## Y2TeS2 [Immm, orthorhombic]
ML-r²SCAN results
mean lattice thermal conductivity with one isotope of each element at 300 K by the Boltzmann equation in r2SCAN: 4.8 W/(m K)

## BiCr(BO3)2 [C2, monoclinic]
ML-r²SCAN results
static dielectric constant: 14.3

## Tl2GaAlTe4 [Aem2], temperature: 300
ML-r2SCAN+rVV10 results
mean lattice thermal conductivity with one isotope of each element at 300 K by the Boltzmann equation in r2SCAN: 0.38 W/(m K)

## BiIn2CrS6 [P2_1/m, monoclinic]
ML-r2SCAN+rVV10 results
predicted band gap: 1.32 eV